crystalline Ti3AlC4 electrode on amorphous ZrO2 by ML-r²SCAN (remark: a learned potential made the glass; this method failed a lab check) => effective work function 3.7 eV
Pd3Pt electrode on amorphous SiO2 by ML-r²SCAN (remark: a learned potential made the glass; this method failed a lab check) => effective work function 4.8 eV
NiAu electrode on amorphous SiO2 by ML-r²SCAN (remark: a learned potential made the glass; this method failed a lab check) => effective work function 4.7 eV
Pt3Ca electrode on amorphous Al2O3 by ML-r²SCAN (remark: a learned potential made the glass; this method failed a lab check) => effective work function 3.9 eV
AgIn electrode on amorphous ZrO2 by ML-r²SCAN (remark: a learned potential made the glass; this method failed a lab check) => effective work function 4.0 eV
crystalline W3TaN4 electrode on amorphous HfO2 by ML-r²SCAN (remark: a learned potential made the glass; this method failed a lab check) => effective work function 4.7 eV
crystalline V3Hf on amorphous ZrO2 by ML-r²SCAN (remark: a learned potential made the glass; this method failed a lab check) => effective work function 3.6 eV
ZnTi electrode on amorphous HfO2 by ML-r²SCAN (remark: a learned potential made the glass; this method failed a lab check) => effective work function 3.7 eV
Cd3Nb electrode on amorphous ZrO2 by ML-r²SCAN (remark: a learned potential made the glass; this method failed a lab check) => effective work function 3.9 eV
LuZr electrode on amorphous HfO2 by ML-r²SCAN (remark: a learned potential made the glass; this method failed a lab check) => effective work function 3.3 eV
largely disordered LuY electrode on amorphous Al2O3 by ML-r²SCAN (remark: a learned potential made the glass; this method failed a lab check) => effective work function 3.3 eV
Al3Ba electrode on amorphous HfO2 by ML-r²SCAN (remark: a learned potential made the glass; this method failed a lab check) => effective work function 3.3 eV